Machine-learning estimates, not calculations

According to ML-r²SCAN+rVV10, Ga(010) deposited on ZrO2(111) (baddeleyite structure) (remark: this method failed a lab check: a work of adhesion's change between two substrates) has a W_sep of 0.69 J m-2.